Surrogate-model predictions

surrogate HSE06 run on α-quartz SiO2, C interstitial in the first coordination shell of substitutional As on the Si site (remark: shallow levels aren't counted) finished: +3/+2 ionization level above the VBM = 0.64 eV